| Formula | Space group | Theory | Plasma frequency [eV] |
|---|---|---|---|
| VNi<sub>9</sub>Ir<sub>3</sub>Rh<sub>3</sub> | I4/mmm, tetragonal | ML-DFT (r2SCAN) | 4.14 |
| Mg<sub>4</sub>AlPt<sub>15</sub> | P4/mmm, tetragonal | ML-DFT (r2SCAN) | 5.22 |